Estimates for ideal, clean interfaces

ML-r2SCAN+rVV10 run on Pbcn Mo2C(111) on P42/mnm RuIn3(001) (remark: this method failed a lab check: work of separation) finished: work of separation = 2.9 J m⁻²